These calculated values have been blurred a little, so none is exact

We ran approximate r2SCAN meta-GGA on diffusion of interstitial carbon in wurtzite AlN (q=+2) and found that its migration energy barrier E$_m$ parallel to the (0 0 1) plane is 1.92 eV.

When Sn migration by the interstitial mechanism in GaN (P63mc) (wurtzite, charge +2) is calculated with approximate r2SCAN meta-GGA, the migration energy barrier E$_m$ parallel to the (0 0 1) plane is 1.56 eV.

We ran approximate HSE06 hybrid DFT on the scandium–vacancy pair moving on the indium sublattice in bixbyite In$_2$O$_3$ (q=-3) and found that its barrier to long-range migration in three dimensions is 2.78 eV.

We ran approximate HSE06 hybrid DFT on diffusion of interstitial manganese in ordered crystalline InGaZnO$_4$ (q=+2, unpaired electrons: 5) (remark: In r2SCAN a form with the displaced host atom further from the guest, or the host further rearranged, lies up to 0.4 eV below the lowest compact form) and found that its migration barrier along [0 1 0] is 0.46 eV.